ML estimates (not first-principles results):

ML-r²SCAN+rVV10 run on Pt (111) bonded to VB (111) (CrB structure) (remark: this method failed a lab check) finished: work of separation = 4.81 J/m²
ML-r²SCAN+rVV10 run on Ag(111) on CaWO4(001) (scheelite structure) (remark: this method failed a lab check) finished: work of separation = 0.45 J/m²
ML-r²SCAN+rVV10 run on W (110) bonded to BaWO4 (001) (scheelite structure) (remark: this method failed a lab check) finished: work of separation = 1.29 J/m²
ML-r²SCAN+rVV10 run on CuAu (101) bonded to SrO (110) (rock salt structure) (remark: this method failed a lab check) finished: work of separation = 1.27 J/m²
ML-r²SCAN+rVV10 run on Ga (010) bonded to Ti-terminated Ti5Si3 (10−11) (Mn5Si3 structure) (remark: this method failed a lab check) finished: work of separation = 2.83 J/m²
ML-r²SCAN+rVV10 run on Rh(001) on HfGeO4(112) (scheelite structure) (remark: this method failed a lab check) finished: work of separation = 2.05 J/m²
ML-r²SCAN+rVV10 run on Pt3Sn(111) on YAlO3(001) (orthorhombic perovskite structure) (remark: this method failed a lab check) finished: work of separation = 1.32 J/m²
ML-r²SCAN+rVV10 run on Li (110) bonded to WSi2 (110) (molybdenum disilicide structure) (remark: this method failed a lab check) finished: work of separation = 2.17 J/m²
ML-r²SCAN+rVV10 run on Al3Sc (111) bonded to ZrO2 (100) (polar orthorhombic hafnia structure) (remark: this method failed a lab check) finished: work of separation = 1.48 J/m²
ML-r²SCAN+rVV10 run on Ir(111) on TiSi-ended Ti5Si3(10−11) (Mn5Si3 structure) (remark: this method failed a lab check) finished: work of separation = 4.95 J/m²
ML-r²SCAN+rVV10 run on Ca (111) bonded to Al2O3 (100) (β-gallia structure) (remark: this method failed a lab check) finished: work of separation = 0.55 J/m²
ML-r²SCAN+rVV10 run on Fe (110) bonded to In2O3 (0001) (corundum structure) (remark: this method failed a lab check) finished: work of separation = 1.78 J/m²
ML-r²SCAN+rVV10 run on Cu (111) bonded to Ti-terminated CaTiO3 (010) (orthorhombic perovskite structure) (remark: this method failed a lab check) finished: work of separation = 1.09 J/m²
ML-r²SCAN+rVV10 run on Ni(111) on SrF2(110) (fluorite structure) (remark: this method failed a lab check) finished: work of separation = 0.54 J/m²
ML-r²SCAN+rVV10 run on TiAl (101) bonded to RuO2 (100) (rutile structure) (remark: this method failed a lab check) finished: work of separation = 5.39 J/m²
ML-r²SCAN+rVV10 run on Sn (100) bonded to ThO2 (111) (fluorite structure) (remark: this method failed a lab check) finished: work of separation = 0.55 J/m²
ML-r²SCAN+rVV10 run on Rh(111) on Sn-ended Zr2SnC(0001) (211 MAX structure) (remark: this method failed a lab check) finished: work of separation = 3.87 J/m²
ML-r²SCAN+rVV10 run on AgMg (110) bonded to LiGaO2 (100) (β-NaFeO2 structure) (remark: this method failed a lab check) finished: work of separation = 1.78 J/m²
ML-r²SCAN+rVV10 run on CuAu (101) bonded to Ta-terminated TaN (10−11) (tungsten carbide structure) (remark: this method failed a lab check) finished: work of separation = 3.59 J/m²
ML-r²SCAN+rVV10 run on Fe (110) bonded to C-terminated Ti3AlC (111) (antiperovskite structure) (remark: this method failed a lab check) finished: work of separation = 4.94 J/m²
ML-r²SCAN+rVV10 run on Al3Sc (111) bonded to Al-terminated AlB2 (0001) (aluminium diboride structure) (remark: this method failed a lab check) finished: work of separation = 2.35 J/m²
ML-r²SCAN+rVV10 run on CoAl (110) bonded to SiC (110) (zinc blende structure) (remark: this method failed a lab check) finished: work of separation = 3.30 J/m²
ML-r²SCAN+rVV10 run on TiAl (101) bonded to LiGaO2 (010) (β-NaFeO2 structure) (remark: this method failed a lab check) finished: work of separation = 2.15 J/m²
ML-r²SCAN+rVV10 run on TiAl(101) on Ru-ended RuSi(111) (caesium chloride structure) (remark: this method failed a lab check) finished: work of separation = 3.63 J/m²